According to ML-r2SCAN+rVV10, a NdSe(100)/InSe(0001) (P6_3/mmc) stack (remark: this method failed a lab check) has an ideal work of separation (W_sep) of 0.76 J/m^2. According to ML-r2SCAN+rVV10, a Tl(0001)/GaAs(110) stack, coincidence cell 3 (remark: this method failed a lab check) has an ideal work of separation (W_sep) of 0.66 J/m^2. According to ML-r2SCAN+rVV10, a NaBr(100)/Li3P(0001) stack, coincidence cell 4 (remark: this method failed a lab check) has an ideal work of separation (W_sep) of 0.39 J/m^2. According to ML-r2SCAN+rVV10, a Hf2Si(101)/KNdS2(10-14) stack (remark: this method failed a lab check) has an ideal work of separation (W_sep) of 1.22 J/m^2. According to ML-r2SCAN+rVV10, a Pt(110)/BaHfN2(001) stack, coincidence cell 2 (remark: this method failed a lab check) has an ideal work of separation (W_sep) of 2.23 J/m^2. According to ML-r2SCAN+rVV10, a CdO(100)/CaGa2As2(11-20) stack (remark: this method failed a lab check) has an ideal work of separation (W_sep) of 1.13 J/m^2. According to ML-r2SCAN+rVV10, a cubic TaN(100)/BaAg5(11-21) stack (remark: this method failed a lab check) has an ideal work of separation (W_sep) of 1.48 J/m^2. According to ML-r2SCAN+rVV10, a MgF2(110)/La2O2S(0001) stack (remark: this method failed a lab check) has an ideal work of separation (W_sep) of 0.83 J/m^2. At the ML-r2SCAN+rVV10 level, Cmce Ga(100) on C2/m Sb2AsS2(20-1) (remark: this method failed a lab check) shows an ideal work of separation (W_sep) of 0.52 J/m^2. At the ML-r2SCAN+rVV10 level, a CuAl2(110)/hexagonal BN(0001) stack (remark: this method failed a lab check) shows an ideal work of separation (W_sep) of 0.33 J/m^2. According to ML-r2SCAN+rVV10, a ZnWO4(110)/c-BN(110) stack, coincidence cell 2 (remark: this method failed a lab check) has an ideal work of separation (W_sep) of 1.25 J/m^2. At the ML-r2SCAN+rVV10 level, a LaCuO3(01-12)/SiO2(001) (I-42d) stack (remark: this method failed a lab check) shows an ideal work of separation (W_sep) of 2.74 J/m^2.